According to ML-r2SCAN+rVV10, double-layer MoCl2 (remark: this method failed a lab check) has a reversible work of separation per unit interface area of 0.208 J/m². At the ML-SCAN level, Rb3WN3 [Cmcm] shows an estimated bandgap of 1.84 eV. At the ML-r2SCAN level, La2SiON2Cl2 [P2_1/m] shows a r2SCAN high-frequency relative permittivity of 4.37. According to ML-r2SCAN, NiRuLaGe2 [I-4m2] has an incompressibility of 117 GPa. At the ML-r2SCAN+U level, Mg3Co2O8 [R32] shows an electron effective mass m* of 5.7 m_0. According to ML-r2SCAN+rVV10, a SnHfCuO5(10-1) slab [P2_1] has a surface energy σ of 1.48 J/m². According to ML-r2SCAN, La and Cd on each other's sites in LaCd5In4 [P4/mmm] (charge: 0) has a defect formation energy E_form of a closely spaced antisite pair of 1.30 eV. At the ML-RPBE level, the (130) surface of PdZnCu [Cmcm] shows a *CO adsorption energy ΔE from RPBE of -0.73 eV.